Machine-learning estimates, not calculations

| Formula | Theory | Remark | Result |
|---|---|---|---|
| SrO-ended cubic perovskite-type SrTiO3(001) covered by Fe(110) | estimated r²SCAN+rVV10 | this method failed a lab check: a work of adhesion's change between two substrates | work of interfacial separation per unit area 1 J/m² |
| Im-3m Mo(110) on P63/mmc PtSn(10-10) | estimated r²SCAN+rVV10 | - | interface separation energy 2.98 J/m² |
| Fd-3m YIr2(100) on P-6m2 TaN(10-11) | estimated r²SCAN+rVV10 | - | interface separation energy 4.01 J/m² |
| Ta5Ge3(110) [I4/mcm]/SiO2(100) [P41212] junction | estimated r²SCAN+rVV10 | this method failed a lab check: work of separation | interface separation energy 2.9 J/m² |
| YGe3(010) [Cmcm]/Hf5Ge3(10-10) [P63/mcm] junction | estimated r²SCAN+rVV10 | - | interface separation energy 3.46 J/m² |
| Pm-3m LaZn(110) on I41/amd TbPO4(110) | estimated r²SCAN+rVV10 | this method failed a lab check: work of separation | interface separation energy 1.29 J/m² |
| P63/m Nb3Se4(10-10) on P-3m1 La2O2S(0001) | estimated r²SCAN+rVV10 | this method failed a lab check: work of separation | interface separation energy 1.06 J/m² |
| Fe(110) [Im-3m]/BaCu2S2(100) [Pnma] junction | estimated r²SCAN+rVV10 | this method failed a lab check: work of separation | interface separation energy 2.37 J/m² |
| ZrB2(0001) [P6/mmm]/WN(0001) [P-6m2] junction | estimated r²SCAN+rVV10 | - | interface separation energy 6.15 J/m² |
| Pd(100) [Fm-3m]/Pd3Sn(110) [Pm-3m] junction | estimated r²SCAN+rVV10 | - | interface separation energy 3.37 J/m² |
| Sr2Ge(001) [Pnma]/Sr2TiO4(001) [I4/mmm] junction | estimated r²SCAN+rVV10 | - | interface separation energy 0.66 J/m² |
| SrMg(100) [Pm-3m]/TbAs(100) [Fm-3m] junction | estimated r²SCAN+rVV10 | - | interface separation energy 1.6 J/m² |
| HoHg(111) [Pm-3m]/Ti2GaC(0001) [P63/mmc] junction | estimated r²SCAN+rVV10 | - | interface separation energy 3.07 J/m² |
| Zr3Ge(100) [P42/n]/Co(100) [Fm-3m] junction | estimated r²SCAN+rVV10 | - | interface separation energy 3.88 J/m² |
| NbPd3(001) [I4/mmm]/Mo2N(001) [I41/amd] junction | estimated r²SCAN+rVV10 | - | interface separation energy 4.13 J/m² |
| CoSn(10-10) [P6/mmm]/Cu3Sn(021) [Pmmn] junction | estimated r²SCAN+rVV10 | - | interface separation energy 2.78 J/m² |